hexagonal Y₃Co₈Sn₄ (space group P6₃mc) | ML-DFT (r2SCAN) | permittivity at 633 nm (ε2): 20.5